formula & symmetry & method & remark & result \\
\hline
Pnma P₂O₅(100) grown on P4mm BaTiO₃(110) & - & ML-r2SCAN+rVV10 & this method failed a lab check & interface separation energy 1.1 J/m^2 \\
BiRu on amorphous Al2O3 with 2 O/nm² between them & - & ML-r2SCAN & a learned potential made the glass; this method failed a lab check & eWF 4.6 eV \\
Y6CuSi2S14 & P21 & ML-HSE06 & - & electronic contribution to the dielectric constant 6.5 \\
monoclinic K₂VSeS₂ & C2/m & ML-r2SCAN+rVV10 & - & heat of formation -1.3 eV atom⁻¹ \\